Estimated by a model fitted to DFT

ML-estimated r²SCAN+rVV10 gives a film of YPt3 (111) on BaAl2O4 (0001) (remark: this method failed a lab check: work of separation) a W_sep of 1.83 J/m^2.
ML-estimated r²SCAN+rVV10 gives a film of Hf (0001) on Ru (10-10) a W_sep of 5.95 J/m^2.
ML-estimated r²SCAN+rVV10 gives a film of CuAl (10-1) on LiPd (0001) a W_sep of 3.24 J/m^2.
ML-estimated r²SCAN+rVV10 predicts that a film of AgInSe2 (101) on NaI (110) has a W_sep of 0.29 J/m^2.
ML-estimated r²SCAN+rVV10 predicts that a film of Mo3Si (100) on Ni (110) has a W_sep of 4.87 J/m^2.
ML-estimated r²SCAN+rVV10 gives a film of Si (111) on BeTe (111)B a W_sep of 0.91 J/m^2.
ML-estimated r²SCAN+rVV10 gives Fd-3m Bi2Ru2O7(111) on P63/mmc GaS(0001) (remark: this method failed a lab check: work of separation) a W_sep of 0.62 J/m^2.
ML-estimated r²SCAN+rVV10 predicts that a film of CaSe (100) on La2O2Se (0001) has a W_sep of 0.64 J/m^2.
ML-estimated r²SCAN+rVV10 gives a film of TiO (001) on PtGe (101) a W_sep of 2.41 J/m^2.
ML-estimated r²SCAN+rVV10 gives a film of Fe2B (001) on BeS (100) (remark: this method failed a lab check: work of separation) a W_sep of 2.01 J/m^2.
ML-estimated r²SCAN+rVV10 predicts that a film of MgAg (110) on Lu (10-11) has a W_sep of 2.22 J/m^2.
ML-estimated r²SCAN+rVV10 gives a film of HfSi2 (010) on BaCu2O2 (001) (remark: this method failed a lab check: work of separation) a W_sep of 2.32 J/m^2.